Output of a DFT surrogate for possibly hypothetical materials

## In$_{2}$CeRb$_{2}$Fr$_{2}$I$_{8}$Br$_{6}$ [C2/m]
ML-r2SCAN + spin-orbit coupling results
conduction spin splitting coefficient α: 0.0000 eV Å

## Sb$_{2}$SiO$_{5}$ [P2$_{1}$]
ML-r2SCAN + spin-orbit coupling results
conduction spin splitting coefficient α: 0.2204 eV Å

## C$_{15}$H$_{19}$Ba [P$\bar{1}$]
ML-r2SCAN + spin-orbit coupling results
conduction spin splitting coefficient α: 0.0000 eV Å

## FrEuO$_{2}$ (francium europium oxide) [P6$_{3}$/mmc]
ML-r2SCAN + spin-orbit coupling results
conduction spin splitting coefficient α: 0.0000 eV Å

## SrGa$_{4}$S$_{7}$ (strontium gallium sulfide) [R32]
ML-r2SCAN + spin-orbit coupling results
conduction spin splitting coefficient α: 0.0757 eV Å

## NaLi8NSe3 [Pm-3m]
ML-r2SCAN + spin-orbit coupling results
conduction spin splitting coefficient α: 0.0000 eV Å

## LaBe3N3 [P63/mmc]
ML-r2SCAN + spin-orbit coupling results
conduction spin splitting coefficient α: 0.0000 eV Å

## Sb$_{3}$AsSe$_{6}$ [P2$_{1}$/m]
ML-r2SCAN + spin-orbit coupling results
conduction spin splitting coefficient α: 0.0000 eV Å